Estimates for ideal, clean interfaces

estimated r²SCAN+rVV10 run on Pbcm PbO(100) covered by P6₃/mmc Ti₂AlC(0001) (remark: this method failed a lab check: work of separation) finished: work per unit area to separate the interface into two free surfaces = 1.48 J m⁻²
estimated r²SCAN+rVV10 run on P63/mmc Ti3SiC2(0001) on F-43m BP(111)A (remark: this method failed a lab check: work of separation) finished: work per unit area to separate the interface into two free surfaces = 4.78 J m⁻²
estimated r²SCAN+rVV10 run on AgMg(110) deposited on BaO(110) (remark: this method failed a lab check: a work of adhesion's change between two substrates) finished: reversible work per unit area to separate the interface into two free surfaces = 1.02 J m⁻²
estimated r²SCAN+rVV10 run on Pm-3m CsHgF₃(100) covered by I4₁/amd GdVO₄(110) finished: work per unit area to separate the interface into two free surfaces = 1 J m⁻²